Machine-learning estimates, not calculations

estimated r²SCAN+rVV10 predicts that TbAs (100) (Fm-3m) deposited on Mo (110) (Im-3m) has a work per unit area to separate the interface into two free surfaces of 2.6 J/m².

estimated r²SCAN+rVV10 gives Fd-3m HfMo2(110) on P63mc Ru7B3(11-20) a work per unit area to separate the interface into two free surfaces of 5.7 J/m².

estimated r²SCAN+rVV10 predicts that TaGe$_{2}$ (10-10) (P6$_{2}$22) deposited on TaSi$_{2}$ (10-10) (P6$_{4}$22) has a work per unit area to separate the interface into two free surfaces of 4 J/m².

estimated r²SCAN+rVV10 gives Pnma HfSi(110) on R-3m RbErO2(10-14) (remark: this method failed a lab check: work of separation) a work per unit area to separate the interface into two free surfaces of 1.2 J/m².